ML-RPBE predicts that the (041) face of Pt3Si2 (platinum silicide) (Cmcm) has an adsorption energy of atomic nitrogen at the GGA-RPBE level of 0.60 eV. ML-RPBE predicts that the (111) face of fcc gold has an adsorption energy of atomic nitrogen at the GGA-RPBE level of 2.70 eV. ML-RPBE gives the (11-22) face of Nb-Pd-Sn compound NbPdSn (P-62m) an adsorption energy of atomic hydrogen at the GGA-RPBE level of -0.60 eV. an ML model of the study of adsorption in HSE06 (starting from r2SCAN's structures) gives the (001) face of Ba2AlSi (barium aluminum silicide) (Amm2) a hybrid-DFT (HSE06) adsorption energy for *N of -0.91 eV. ML-RPBE gives the (11-20) surface of NaHf3N4 (R-3m) an adsorption energy of atomic nitrogen at the GGA-RPBE level of 0.32 eV. ML-RPBE gives the (001) surface of SrGa2O4 (P21) a ΔE_ads(COOH) at the RPBE level of -0.14 eV. ML-RPBE predicts that the (0001) surface of Hg7Tl2 (P-31m) has an adsorption energy of atomic hydrogen at the GGA-RPBE level of 0.71 eV. ML-RPBE predicts that the (001) face of orthorhombic perovskite NaVF3 has an adsorption energy of atomic nitrogen at the GGA-RPBE level of 0.19 eV. ML-BEEF-vdW, on RPBE's structures predicts that the (10-10) face of Mg-Zr compound Mg3Zr4 (P6_3/m) has an E_ads(O) from BEEF-vdW of -3.11 eV. an ML model of the study of adsorption in HSE06+D4 (starting from r2SCAN's structures) predicts that the (110) face of Dy(SeO3)Cl (Pnma) has an OH adsorption energy (HSE06+D4) of 1.63 eV. ML-RPBE predicts that the (100) surface of CsBi2S4 (Fd-3m) has a ΔE_ads(CO) at the RPBE level of -0.13 eV. ML-RPBE gives the (211) surface of NaGaS2 (I-42d) an adsorption energy of atomic nitrogen at the GGA-RPBE level of 1.89 eV. ML-RPBE predicts that the (010) surface of TiV (Cmmm) has a ΔE_ads(OH) at the RPBE level of -1.97 eV. an ML model of the study of adsorption in HSE06 (starting from r2SCAN's structures) predicts that the (0001) face of Ru5Ni4Si (ruthenium nickel silicide) (P6/mmm) has an OH adsorption energy (HSE06) of -0.16 eV. ML-r2SCAN meta-GGA predicts that the (010) face of Y-Ru-Au compound Y2Ru2Au (Cmmm) has a DFT-r2SCAN adsorption energy of atomic chlorine of -2.50 eV. ML-RPBE gives the (041) face of W2MoAl2Si4 (tungsten molybdenum aluminum silicide) (C222) a ΔE_ads(CH3) at the RPBE level of 0.33 eV.